Estimates, from a fitted model

Columns: ML-estimated atomic volume [Å³]; ML-estimated enthalpy of formation [eV per atom]; ML-estimated Debye characteristic temperature [K]
Al6YLaSi4O20 10.4 -3.5 730
NaS2Zn2H3O10 10.2 -1.6 430
MnEu2F8 (Pnma) 13.4 -3.7 320
Zn2TlBBr2O3 22 -1.7 190
AlZnTb 21 -0.52 330
Co3P2Se2O14 12.3 -1.5 410
CoMoH8Pd2N2O4 9.4 -0.74 310
C5KMo5 12.4 -0.09 520
CuSiB6 9.2 -0.02 880
CuAl3Ce9TbSi 28 -0.38 190
Ca2TiIrO6 (Fm-3m) 11.3 -2.7 460
TlPH2F10 (P2_1/c) 12.9 -2.2 180
MoMn4Cl4 19.9 -0.9 260
NiKSO4Cl 15.6 -1.7 330
Mo4Pr2LiKO16 14.2 -2.5 330
RhGa2 15.1 -0.57 360